Estimated by a model fitted to DFT

Within ML-HSE06, the interstitial Cu atom, q = +2 in germanium is found to have an energy barrier for diffusion (excluding formation) of 0.2 eV. Within ML-r2SCAN, interstitial Cu atoms in charge state -1 in La2O3 (space group P-3m1) (hexagonal) is found to have a long-range migration barrier of 0.74 eV. Mo migration by the vacancy mechanism in TiN (space group Fm-3m) (rock-salt, on N's site, paired with a vacancy of N) was studied in ML-r2SCAN, where its migration enthalpy equals 3.85 eV. Within surrogate r2SCAN, W_int in charge state +2 in zinc-blende GaP is found to have a migration barrier of 1.31 eV. Within estimated HSE06, interstitially diffusing Ru in the 0 charge state in ZnO (wurtzite) is found to have a diffusion barrier of 1.13 eV. Vacancy-assisted Cl on O sites (with V_O), q = +3 in rock-salt MgO was studied in ML-predicted HSE06, where its energy barrier for diffusion (excluding formation) equals 2.23 eV. Interstitial Mo atoms carrying total charge +1 in ZnSe (space group F-43m) (zinc-blende) was studied in ML-HSE06, where its migration barrier equals 0.92 eV. Cr on interstitial sites in the +2 charge state in 3C-SiC was studied in ML-r2SCAN, where its migration barrier equals 3.31 eV. Molybdenum migration by the interstitial mechanism in CaF2 (space group Fm-3m) (fluorite-type, charge +1) was studied in ML-estimated r2SCAN, where its migration barrier equals 1.99 eV. The interstitial Co atom in the +1 charge state in cuprite Cu2O was studied in ML-estimated r2SCAN, where its long-range migration barrier equals 0.66 eV. Fe migration by the interstitial mechanism in Y3Al5O12 (space group Ia-3d) (garnet, charge 0) was studied in surrogate HSE06, where its migration barrier equals 0.47 eV. Within ML-predicted HSE06, diffusing Fe interstitials, q = +2 in SnO2 (rutile) is found to have a migration enthalpy of 0.59 eV. Cu migration by the vacancy mechanism in Ag (space group Fm-3m) (fcc, on Ag's site, paired with a vacancy of Ag) was studied in estimated r2SCAN, where its diffusion barrier equals 0.63 eV. Cr migration by the interstitial mechanism in ZnTe (space group F-43m) (zinc-blende, charge +3) was studied in ML-estimated HSE06, where its long-range migration barrier equals 1.1 eV. Ti(Al) diffusing via V(Al) in Al (fcc) was studied in estimated r2SCAN, where its migration barrier equals 1.57 eV. Vacancy-assisted Y on Si sites (with V_Si) in C54 TiSi2 was studied in surrogate r2SCAN, where its activation energy for migration equals 1.8 eV.